{"compound": "amorphous Si0.65Sr0.27Al0.08O1.69", "method": "ML-r2SCAN with HSE06's shift", "remark": "a learned potential made the glass; this method failed a lab check", "predicted E_g (Tauc) [eV]": 6.39}
{"compound": "amorphous S0.49Sb0.26Se0.25", "method": "ML-r2SCAN with HSE06's shift", "remark": "a learned potential made the glass; this method failed a lab check", "predicted E_g (Tauc) [eV]": 1.46}
{"compound": "amorphous Si0.54La0.27Zr0.19O1.86", "method": "ML-r2SCAN with HSE06's shift", "remark": "a learned potential made the glass; this method failed a lab check", "predicted E_g (Tauc) [eV]": 5.90}
{"compound": "amorphous Al88Nb12 oxide", "method": "ML-r2SCAN with HSE06's shift", "remark": "a learned potential made the glass; this method failed a lab check", "predicted E_g (Tauc) [eV]": 4.49}